- monoclinic Y2CaTe4 [C2/m, No. 12]: ML-DD-RSH-CAM with spin-orbit coupling estimated band gap 1.60 eV
- monoclinic Ga2KH3P2O10 [P2_1/c, No. 14]: ML-HSE06 estimated band gap 6.50 eV
- tetragonal Al2SrGe2O8 [P4_2/m, No. 84]: ML-HSE06 estimated band gap 5.64 eV
- triclinic Al2LiCs9K2As6 [P1, No. 1]: ML-HSE06 estimated band gap 1.25 eV
- orthorhombic SnSF2 [Amm2, No. 38]: ML-evGW0 estimated band gap 3.29 eV
- tetragonal LuCu2SeS4 [I-4, No. 82]: ML-GW (G0W0 from r²SCAN) estimated band gap 0.29 eV
- rhombohedral ordered Cs0.375Na2.625Sb [R-3m, No. 166]: ML-HSE06 with spin-orbit coupling estimated band gap 0.77 eV
- monoclinic CuSi2AlSe4 [Cm, No. 8]: ML-GW (G0W0 from r²SCAN) estimated band gap 1.53 eV
- cubic Zn3Mg12SiSe16 [I-43m, No. 217]: ML-HSE06 estimated band gap 1.99 eV
- orthorhombic PbAgCl3 [Cmcm, No. 63]: ML-HSE06 estimated band gap 3.51 eV
- hexagonal Tl6Rb11Cl29 [P-62m, No. 189]: ML-HSE06 estimated band gap 2.73 eV
- monoclinic ZnMg2Te3 [C2/m, No. 12]: ML-HSEsol estimated band gap 2.13 eV
- HfAl3Si [Cmcm]: ML-HSE06 estimated band gap 0.00 eV
- monoclinic V3GaBa2O11 [P2_1/c, No. 14]: ML-HSE06 estimated band gap 4.82 eV
- monoclinic FeNi24Zn5O30 [C2/m, No. 12]: ML-HSE06 estimated band gap 2.51 eV
- orthorhombic CrSiS [Immm, No. 71]: ML-HSE06 estimated band gap 0.00 eV
- triclinic ScCeO2Se [P1, No. 1]: ML-DD-r²SCANH with spin-orbit coupling estimated band gap 2.72 eV
- monoclinic Nb2NiSe4 [C2/m, No. 12]: ML-HSE06 estimated band gap 0.00 eV
- tetragonal Ag6Mg2Ba2Ge3S13 [I-42d, No. 122]: ML-GW (G0W0 from r²SCAN) estimated band gap 2.23 eV
- monoclinic AuTl6Br5 [C2/m, No. 12]: ML-HSE06 estimated band gap 1.80 eV
- orthorhombic ordered La2In0.75Ga0.25 [Cmc2_1, No. 36]: ML-HSE06 estimated band gap 0.00 eV
- YSc2Se3 [R32]: ML-HSE06 estimated band gap 0.00 eV
- triclinic Sn12CuSi16P3 [P1, No. 1]: ML-HSE06 with spin-orbit coupling estimated band gap 0.22 eV
- hexagonal SrH3 [P6_3/mmc, No. 194]: ML-HSE06 estimated band gap 1.07 eV
- orthorhombic Al2MgSiN4 [Pmn2_1, No. 31]: ML-DD-r²SCANH with spin-orbit coupling estimated band gap 6.61 eV
- Cs2Rb6VCu4Ge3O20 [Pmmn]: ML-HSE06 estimated band gap 1.97 eV
- tetragonal GaAgCaF6 [P4_2nm, No. 102]: ML-HSE06 estimated band gap 4.57 eV
- Ba2ZnSe3 [Pnma]: ML-G0W0 with spin-orbit coupling estimated band gap 3.11 eV
- rhombohedral Ir7Zn7Nb5Zr5 [R-3m, No. 166]: ML-HSE06 estimated band gap 0.00 eV
- monoclinic GaInZnS4 [Cm, No. 8]: ML-HSE06 estimated band gap 2.33 eV
- tetragonal Ga2CuGeP4 [I-42m, No. 121]: ML-HSE06 estimated band gap 0.00 eV
- triclinic CdBe7Ge8As4P12 [P1, No. 1]: ML-HSE06 estimated band gap 1.47 eV